Compound	Space group	Theory	Predicted bandgap [eV]
HfMoAs8	C2	ML-r2SCAN+rVV10	0.00
B18H48GeSi3Sn	R3	ML-r2SCAN+rVV10	4.73
Cu4 La5 Zn1	P4/mmm	ML-r²SCAN	0.00
TaCoLi	P-6m2	ML-r²SCAN	0.00